Estimates, from a fitted model

# ML-estimated elastic constant C11 [GPa]; ML-estimated shear modulus μ [gigapascals]; ML-estimated melting point [K]
H6MgSi, 43.5 20.8 540
CaMgO6Ti2, 321 103 2000
NaAg2I2Br, 26.9 5.8 630
Ti8Nb, 150 37.0 1700
GeScV, 153 61 2000
SrIn3, 61 21.3 1000
In3AgTe4S, 51 14.3 1000
ErNi10Ta2, 297 87 1700
CCaF3, 81 20.7 920
Zn6Si3Sb2O15, 129 32.8 1400
KP6, 44.6 11.5 690
AgCeFe, 86 20.0 1000
TmInNiPd3, 192 47.7 1500
B2Co5Si, 327 95 1500
Gd4.74Tb0.03Te4, 110 25.4 2000
Cl2CsRb, 36.9 8.5 890